Calculated results with some random noise added

{"compound": "sapphire (aluminum oxide)", "system": "magnesium–lanthanum complex (Mg_Al–La_Al)", "method": "approximate HSE06", "(0/-) charge transition level above the VBM [eV]": 1.18}
{"compound": "beta-gallium(III) oxide", "space_group": "C2/m", "system": "fluorine–carbon complex (F_O–C_O)", "method": "approximate HSE06", "E_bind for (C_O-F_O)⁻ from C_O²⁻ + F_O⁺ (energy released on pairing) [eV]": 2.02}
{"compound": "baddeleyite-type hafnia", "system": "aluminum–aluminum complex (Al_Hf–Al_Hf)", "method": "approximate HSE06", "E_bind for (Al_Hf-Al_Hf)²⁻ from Al_Hf⁻ + Al_Hf⁻ (energy released on pairing) [eV]": 0.03}
{"compound": "GaAs (gallium arsenide)", "system": "carbon–arsenic complex (C_As–As_Ga)", "method": "approximate HSE06", "(+/0) charge transition level above the VBM [eV]": 1.12}
{"compound": "4H-silicon carbide", "space_group": "P63mc", "system": "vacancy–boron complex (V_Si–B_C)", "method": "approximate HSE06", "remark": "B_C–v_Si(-2) can rearrange into a lower defect; B_C–v_Si can rearrange into a lower defect", "(2-/3-) charge transition level above the VBM [eV]": 2.6}
{"compound": "HfZrO4 (HZO)", "space_group": "Pc", "system": "titanium–carbon complex (Ti_Hf–C_O), alloy with ordered site occupancy", "method": "approximate HSE06", "E_bind for (C_O-Ti_Hf)²⁺ from C_O²⁺ + Ti_Hf⁰ (energy released on pairing) [eV]": 2.15}
{"compound": "monoclinic zirconium dioxide", "space_group": "P21/c", "system": "diffusion of zirconium-site niobium via zirconium vacancies, 3- charge state", "method": "approximate r2SCAN", "E_mig along [0 0 1] [eV]": 3.17}
{"compound": "bulk 2H-tungsten diselenide", "space_group": "P63/mmc", "system": "iron diffusing interstitially, neutral charge state, unpaired electrons: 2", "method": "approximate HSE06", "Em in the (0 0 1) plane [eV]": 0.45}
{"compound": "diamond-cubic carbon", "space_group": "Fd-3m", "system": "diffusion of carbon-site bismuth via carbon vacancies, 1- charge state", "method": "approximate r2SCAN", "remark": "r2SCAN's barrier changed by -0.99 eV from the smaller supercell to the larger, so it may not be converged in the cell's size", "three-dimensional migration energy [eV]": 10.91}
{"compound": "GaN (gallium nitride)", "system": "lithium–cadmium complex (Li_i–Cd_Ga)", "method": "approximate HSE06", "E_bind for neutral defects (energy released on pairing) [eV]": 3.35}
{"compound": "alpha-quartz silica", "system": "magnesium–boron complex (Mg_Si–B_Si)", "method": "approximate HSE06", "remark": "B_Si–Mg_Si(-3) may not be converged", "(2-/3-) charge transition level above the VBM [eV]": 4.91}
{"compound": "hexagonal lanthana", "system": "vacancy–fluorine complex (V_O–F_O)", "method": "approximate HSE06", "(3+/2+) charge transition level above the VBM [eV]": 3.34}
{"compound": "zircon-type hafnium silicate", "system": "titanium–phosphorus complex (Ti_Hf–P_Si)", "method": "approximate HSE06", "remark": "P_Si–Ti_Hf(-5) may not be converged; some electrons of P_Si(-3) may be the host's own", "E_bind for (P_Si-Ti_Hf)⁵⁻ from P_Si³⁻ + Ti_Hf²⁻ (energy released on pairing) [eV]": -1.02}
{"compound": "bixbyite scandia", "space_group": "Ia-3", "system": "calcium diffusing interstitially, 2+ charge state", "method": "approximate HSE06", "three-dimensional migration energy [eV]": 2.18}
{"compound": "zinc-blende boron arsenide", "space_group": "F-43m", "system": "palladium diffusing interstitially, neutral charge state", "method": "approximate r2SCAN", "three-dimensional migration energy [eV]": 1.04}